These calculated values have been blurred a little, so none is exact

polar orthorhombic HfO2 [Pca21], interstitial H atom adjacent to N on the O sublattice by approximate HSE06 => ε(+4/+2) measured down from the conduction band edge 4.8 eV
zinc-blende GaAs, interstitial H atom [+1] by approximate r2SCAN => migration enthalpy (in all three dimensions) 0.49 eV
alpha-quartz GeO2 [P3121], V_Ge-H_i complex by approximate HSE06 (remark: v_Ge–H_i(+1) can rearrange into a lower defect; v_Ge–H_i can rearrange into a lower defect; v_Ge can rearrange into a lower defect) => complex binding energy with E_F at the host's own trapped hole's level 1.32 eV
θ-Al2O3, interstitial hydrogen beside a missing aluminum atom by approximate HSE06 => ε(+1/0) above the valence band maximum -0.03 eV
wurtzite GaN [P63mc], 1NN complex of substitutional Zn on the Ga site with As occupying one N site by approximate HSE06 (remark: As_N–Zn_Ga can rearrange into a lower defect) => E(+1/0) − E_VBM 0.33 eV
HfZrO4 [Pc], complex of aluminum on the zirconium site and fluorine at an oxygen site, an ordered alloy by approximate HSE06 => (-1/-2) level measured from the valence band maximum 5.45 eV
alpha-quartz SiO2, nearest-neighbor pair of hafnium replacing a silicon atom and a C_O substitution by approximate HSE06 (remark: C_O–Hf_Si(-1) has rearranged away from the named sites; C_O–Hf_Si(-2) has rearranged away from the named sites) => location of ε(-1/-2) above the valence band edge 5.03 eV
β-Ga2O3, Hf-on-Ga substitution adjacent to Mg on the Ga sublattice by approximate HSE06 => equilibrium binding energy at the host's own trapped hole's level 0.56 eV
4H-SiC [P63mc], H at an interstitial site immediately neighbouring substitutional Sc on the Si site by approximate HSE06 (remark: at or just beyond a band edge in HSE06) => ε(+1/0) above the valence band maximum 0.16 eV
hafnon, HfSiO4, Al on Si's site next to Al on Si's site by approximate HSE06 (remark: the host may rearrange around Al_Si–Al_Si(+1)) => stabilization energy of the pair in Al_Si(0) + Al_Si(+1) → Al_Si–Al_Si(+1) 0.61 eV